These calculated values have been blurred a little, so none is exact

monoclinic HfO2, single F atom replacing O immediately neighbouring one Sr atom in place of a host Hf atom
functional: approximate HSE06
remark: the host may rearrange around F_O–Sr_Hf(+1); the host may rearrange around Sr_Hf(0)
energy released by the reaction F_O(+1) + Sr_Hf(0) → F_O–Sr_Hf(+1): 0.27 eV

α-quartz SiO2, interstitial H paired with a vacant O site at nearest-neighbour distance
functional: approximate HSE06
remark: v_O–H_i(+3) is lower with its parts further apart; v_O–H_i(+3) may not be converged
binding energy associated with v_O(+2) + H_i(+1) → v_O–H_i(+3): -1.61 eV

SiC, mobile interstitial B, q = +1, 3C
functional: approximate HSE06
remark: The lowest form's or the saddle's largest moves, in the smaller cell and then in HSE06, add up to over 0.8 Å, so HSE06's value is less sure
energy barrier for diffusion (excluding formation) (in all three dimensions): 1.36 eV

Y2O3 (Ia-3), mobile interstitial Ge [0], bixbyite
functional: approximate r2SCAN
energy barrier for diffusion (excluding formation) (in all three dimensions): 0.63 eV

wurtzite GaN, complex of Ca in place of one Ga atom and P replacing a N atom
functional: approximate HSE06
remark: Ca_Ga–P_N(+5) can rearrange into a lower defect; Ca_Ga–P_N(+5) may not be converged; Ca_Ga–P_N can rearrange into a lower defect
binding energy for Ca_Ga(+1) + P_N(+1) + 3 h⁺ → Ca_Ga–P_N(+5): 2.88 eV

tetragonal SrTiO3, Mg_Ti substitution next to Na at a Sr site
functional: approximate HSE06
remark: sensitive to the host's soft mode; the perfect host can distort, which the reference lacks; the host may rearrange around Mg_Ti–Na_Sr(0); the host may rearrange around Mg_Ti(0)
pair binding energy at total charge 0: 0.32 eV

silicon, As on Si's site next to Se on Si's site
functional: approximate HSE06
(+1/0) level measured from the valence band maximum: 0.8 eV

wurtzite AlN, interstitial N atom next to a single N interstitial
functional: approximate HSE06
remark: the host may rearrange around N_i–N_i(-4); N_i–N_i(-4) may not be converged; N_i–N_i(-6) is lower with its parts further apart; the host may rearrange around N_i–N_i(-6); N_i–N_i(-6) may not be converged; at or just beyond a band edge in HSE06
E(-4/-6) − E_VBM: 5.83 eV